Output of a DFT surrogate for known or invented materials (not simulated directly):

We ran ML-PBEsol+U on Ba2SrNi3F12 (space group Cc, No. 9) and found that its abs(d_h) is 2.24 pC/N.
We ran ML-r²SCAN+rVV10 and r²SCAN on ordered Mg0.3125Zn0.6875Te0.75Se0.25 (space group P-43m, No. 215) and found that its abs(d_h) is 0.06 pC/N.
We ran ML-r2SCAN meta-GGA on Ba2Nb2O7 (space group Cmc21) and found that its abs(d_h) is 24.67 pC/N.
When ordered Mg0.5Hg0.5SnAs2 (space group I-4, No. 82) is calculated with ML-r²SCAN+rVV10 and r²SCAN, the abs(d_h) is 0.01 pC/N.